Estimates, from a fitted model

Per our discussion, Te(IO)2 has an ML-estimated ΔH_f of -0.57 eV/atom.
IIRC the ML-estimated thermal conductivity κ of Ca2Te2H2O9 is around 3.75 W/(m K).
IIRC the ML-estimated ionization potential of K3Sb2Cl9 is around 6.94 eV.
Property summary for RbRhS2: ML-estimated band gap energy, 1.3 eV.
entry: BaGa2GeO6 | ML-estimated thermal conductivity | 4.3 W m⁻¹ K⁻¹
% RuO6: ML-estimated melting point = 302 K
Room-temperature ML-estimated fundamental band gap of RbFeSnO4: 1.55 electron volts
Just to confirm, the room-temperature ML-estimated optical refractive index of Rb2PtBr6 is 2.0.
TePdS is described by an ML-estimated θ_D of 132 kelvin.
Nominal ML-estimated band gap of Y0.8Er0.2Cu3Te3: 0.85 electron volts
Product: Ta3Si
ML-estimated work function: 4.12 electron volts
The tabulated ML-estimated electron work function of BaTe4SiAg2 is 4.78 eV.
material=SiMgS3, property=ML-estimated thermal conductivity, value=3.78 W/(m K)
The ML-estimated ΔH_f of aluminium monoiodide (AlI) has a value of -0.46 eV atom⁻¹.
Cmc21 Sr2FeAs2 shows an ML-estimated CTE of around 25.0 10⁻⁶/K.
Quick answer: YKSe2 has a room-temperature ML-estimated band gap energy of 3.2 electron-volts.